CdSr7Se8 [F-43m], Se on Sr's site, in the growth that favours it most
functional: ML-r2SCAN with HSE06 band edges
remark: further charges may be stable
formation energy with Fermi level in mid gap: 1.76 eV

Y2Sn2P2SeS8 [P1], interstitial S, in the growth that favours it most
functional: ML-r2SCAN+rVV10 with HSE06 band edges
remark: further charges may be stable
formation energy with Fermi level in mid gap: 1.01 eV